Mg2GaO5Bi [Pbam] by ML-r2SCAN -> elastic shear modulus 64 GPa